Estimated by a model fitted to DFT

compound  symmetry  case  method  migration barrier [eV]
Si  Fd-3m  vanadium migration by the interstitial mechanism, diamond-cubic, charge +1  ML-predicted r2SCAN meta-GGA  1.26
bixbyite Sc$_{2}$O$_{3}$  -  interstitial Pt (Pt$_{\mathrm{i}}$) diffusion, q = +2  ML-r2SCAN meta-GGA  1.77
GaAs  F-43m  F migration by the vacancy mechanism, zinc-blende, on As's site, paired with a vacancy of As, charge +3  estimated r2SCAN meta-GGA  2.31
Ga2O3  C2/m  W migration by the interstitial mechanism, β-phase, charge +2  ML-estimated HSE06 hybrid DFT  1.26
garnet Y$_{3}$Al$_{5}$O$_{12}$  -  interstitial Cr (Cr$_{\mathrm{i}}$) diffusion, q = +1  estimated r2SCAN meta-GGA  0.63
wurtzite GaN  -  interstitial Zr (Zr$_{\mathrm{i}}$) diffusion, q = +3  estimated r2SCAN meta-GGA  1.71
rhombohedral YOF  -  interstitial Fe (Fe$_{\mathrm{i}}$) diffusion, q = +3  ML-r2SCAN meta-GGA  2.24
corundum Al$_{2}$O$_{3}$  -  interstitial Mo (Mo$_{\mathrm{i}}$) diffusion, q = +4  surrogate r2SCAN meta-GGA  4.01
tetragonal ZrO$_{2}$  -  interstitial Zn (Zn$_{\mathrm{i}}$) diffusion, q = 0  ML-r2SCAN meta-GGA  1.44
zinc-blende GaSb  -  V$_{\mathrm{Ga}}$-mediated Si$_{\mathrm{Ga}}$ diffusion, q = 0  surrogate r2SCAN meta-GGA  1.64
diamond-cubic C  -  V$_{\mathrm{C}}$-mediated Re$_{\mathrm{C}}$ diffusion, q = -1  ML-HSE06 hybrid DFT  8.12
3C-SiC  -  interstitial Co (Co$_{\mathrm{i}}$) diffusion, q = +2  estimated r2SCAN meta-GGA  2.39
WC-type TaN  -  V$_{\mathrm{Ta}}$-mediated Sr$_{\mathrm{Ta}}$ diffusion  ML-estimated r2SCAN meta-GGA  3.99